AgGe2AsS6 (C2/c), S-on-Ge antisite defect, at the defect's most favorable μ limit; ML-r2SCAN with HSE06 band edges (remark: further charges may be stable); formation energy with Fermi level in mid gap 1.77 eV
Ba7SrTi8O24 (I4mm), Nb on Ti's site; an ML model of the study of a defect (r2SCAN, against HSE06's band edges) (remark: further charges may be stable); defect's formation energy in mid-gap, under the growth that favours it -0.82 eV